Estimates, from a fitted model

Columns: ML-estimated second-order elastic constant C44 [GPa]; ML-estimated thermal conductivity [W m⁻¹ K⁻¹]
CsBa2SrBr6Cl: 9 0.463
Rb3NaCr2O8: 14 1.47
Na3B5K2O10: 16 1.97
Ba(AsO3)2: 31 4.90
Pr2Zn2ZrO7: 65 1.83
Zn0.6Mn0.4O: 52 7.6
EuSc3SF10: 41 2.65
TbCoAl4Pt2: 76 25.2